Rough figures, taken from calculations and perturbed at random

Task: estimate the approximate HSE06 hybrid DFT result for an yttrium-for-hafnium substitution neighboring a hydrogen interstitial defect (Y<sub>Hf</sub>–H<sub>i</sub>) in ZrHfO<sub>4</sub> (Pc) (an ordered alloy).
Answer: binding energy of the complex for Y<sub>Hf</sub> (q = 0) + H<sub>i</sub> (q = +1) ⇌ (Y<sub>Hf</sub>–H<sub>i</sub>) (q = +1) (energy released on pairing) 0.12 eV

Q: What does approximate HSE06 hybrid DFT give for a sulfur-for-carbon substitution neighboring a carbon-site vacancy (S<sub>C</sub>–V<sub>C</sub>) in 4H-SiC (P6<sub>3</sub>mc) (remark: S_C–v_C(+4) may not be converged)?
A: The binding energy of the complex for S<sub>C</sub> (q = +2) + V<sub>C</sub> (q = +2) ⇌ (S<sub>C</sub>–V<sub>C</sub>) (q = +4) (energy released on pairing) is -1.15 eV.

Task: estimate the approximate HSE06 hybrid DFT result for a zinc-for-gallium substitution neighboring an arsenic-site vacancy (Zn<sub>Ga</sub>–V<sub>As</sub>) in CuAu-type GaInAs<sub>2</sub> (an ordered alloy).
Answer: binding energy of the complex for neutral pair from neutral constituents (energy released on pairing) 1.48 eV

Q: What does approximate HSE06 hybrid DFT give for an aluminum-for-silicon substitution neighboring a boron-for-silicon substitution (Al<sub>Si</sub>–B<sub>Si</sub>) in beta-Si<sub>3</sub>N<sub>4</sub> (remark: the host may rearrange around Al_Si–B_Si(+1))?
A: The binding energy of the complex for E<sub>F</sub> at the VBM (energy released on pairing) is 1.27 eV.

Task: estimate the approximate HSE06 hybrid DFT result for a carbon-for-nitrogen substitution neighboring a calcium-for-gallium substitution (C<sub>N</sub>–Ca<sub>Ga</sub>) in GaN.
Answer: binding energy of the complex for C<sub>N</sub> (q = -1) + Ca<sub>Ga</sub> (q = -1) ⇌ (C<sub>N</sub>–Ca<sub>Ga</sub>) (q = -2) (energy released on pairing) -1.46 eV

Q: What does approximate HSE06 hybrid DFT give for an aluminum-for-zinc substitution neighboring a zinc-site vacancy (Al<sub>Zn</sub>–V<sub>Zn</sub>) in ZnO?
A: The binding energy of the complex for Al<sub>Zn</sub> (q = +1) + V<sub>Zn</sub> (q = -2) ⇌ (Al<sub>Zn</sub>–V<sub>Zn</sub>) (q = -1) (energy released on pairing) is 1.28 eV.

Q: What does approximate HSE06 hybrid DFT give for a copper-site vacancy neighboring an oxygen-site vacancy (V<sub>Cu</sub>–V<sub>O</sub>) in cuprite (Cu<sub>2</sub>O) (remark: the host may rearrange around v_Cu(0))?
A: The binding energy of the complex for V<sub>Cu</sub> (q = 0) + V<sub>O</sub> (q = 0) ⇌ (V<sub>Cu</sub>–V<sub>O</sub>) (q = 0) (energy released on pairing) is 0.05 eV.

Task: estimate the approximate HSE06 hybrid DFT result for F on O's site next to a vacancy of O in β-Ga2O3 (C2/m).
Answer: binding energy of the complex for E<sub>F</sub> at the CBM (energy released on pairing) 0.67 eV

Q: What does approximate HSE06 hybrid DFT give for W on Hf's site next to a vacancy of O in monoclinic HfO2 (P21/c)?
A: The binding energy of the complex for neutral pair from neutral constituents (energy released on pairing) is 0.91 eV.

Task: estimate the approximate HSE06 hybrid DFT result for a zinc-for-gallium substitution neighboring a zinc-for-gallium substitution (Zn<sub>Ga</sub>–Zn<sub>Ga</sub>) in GaAs.
Answer: binding energy of the complex for neutral pair from neutral constituents (energy released on pairing) -0.03 eV

Q: What does approximate HSE06 hybrid DFT give for a chlorine-for-oxygen substitution neighboring an yttrium-for-aluminum substitution (Cl<sub>O</sub>–Y<sub>Al</sub>) in corundum (Al<sub>2</sub>O<sub>3</sub>)?
A: The binding energy of the complex for E<sub>F</sub> at midgap (energy released on pairing) is 0.62 eV.

Task: estimate the approximate HSE06 hybrid DFT result for N on O's site next to interstitial H in bixbyite In2O3 (Ia-3).
Answer: binding energy of the complex for neutral pair from neutral constituents (energy released on pairing) 2.46 eV

Task: estimate the approximate HSE06 hybrid DFT result for a substitutional aluminum atom neighboring a substitutional arsenic atom (Al<sub>C</sub>–As<sub>C</sub>) in cubic diamond (C).
Answer: binding energy of the complex for Al<sub>C</sub> (q = -1) + As<sub>C</sub> (q = +1) ⇌ (Al<sub>C</sub>–As<sub>C</sub>) (q = 0) (energy released on pairing) -0.59 eV

Task: estimate the approximate HSE06 hybrid DFT result for a potassium-for-tin substitution neighboring an yttrium-for-tin substitution (K<sub>Sn</sub>–Y<sub>Sn</sub>) in romarchite (SnO).
Answer: binding energy of the complex for E<sub>F</sub> at the VBM (energy released on pairing) 0.02 eV

Task: estimate the approximate HSE06 hybrid DFT result for a fluorine-for-oxygen substitution neighboring an oxygen-site vacancy (F<sub>O</sub>–V<sub>O</sub>) in cubic Y<sub>2</sub>O<sub>3</sub> (Ia-3).
Answer: binding energy of the complex for F<sub>O</sub> (q = +1) + V<sub>O</sub> (q = 0) ⇌ (F<sub>O</sub>–V<sub>O</sub>) (q = +1) (energy released on pairing) -0.12 eV

Task: estimate the approximate HSE06 hybrid DFT result for Na on Ca's site next to a vacancy of Ca in CaF2 (Fm-3m).
Answer: binding energy of the complex for Na<sub>Ca</sub> (q = -1) + V<sub>Ca</sub> (q = -1) ⇌ (Na<sub>Ca</sub>–V<sub>Ca</sub>) (q = -2) (energy released on pairing) 0.72 eV